Approximate values from a learned model for materials that may not exist (not simulated directly):

| compound | symmetry | system | method | remark | result |
|---|---|---|---|---|---|
| TiNb8Si2B4Ir4 | I-4m2 | - | ML-r²SCAN | - | ω_p 2.66 eV |
| MgMn2Rh3 | P4/mmm, tetragonal | - | ML-r²SCAN | - | ω_p 4.27 eV |
| PtThTe | P4/nmm, tetragonal | (001) surface | ML-r²SCAN+rVV10 | - | surface formation energy 0.25 J m-2 |
| LaRh4Se8 | R-3m | - | ML-HSE | - | predicted VBM–CBM gap 0.00 eV |
| Zr0.9P0.1O2.05 on a SiGe3 substrate | - | - | ML-r²SCAN with hybrid band edges | a learned potential made the glass; this method failed a lab check | conduction-edge offset (insulator relative to the semiconductor) 1.95 eV |
| Sr2Sc2Si2O | I4/mmm, tetragonal | - | ML-r²SCAN | - | bulk modulus B_0 64 GPa |
| NaYCu2O4 | I4/mmm, tetragonal | - | ML-r²SCAN+U | - | shear modulus 75 GPa |
| ScRh deposited on GaN(10-10) | - | - | ML-r²SCAN | - | interface energy E_int 0.38 J m-2 |